Estimates, from a fitted model

compound | ML-estimated bulk modulus [GPa]
Nd2CdO4 | 122
Cu0.2Cd0.8O | 137
CuTbZn$_{2}$ | 80
C$_{3}$Li$_{5}$ | 46.3
AlCaGe | 52
PtCdO2 | 161
LaO$_{2}$Tb$_{2}$ | 68
Cr$_{2}$H$_{4}$O$_{10}$Ti | 32.3
MgP$_{2}$ | 51
Na3LiV2O7 | 46.0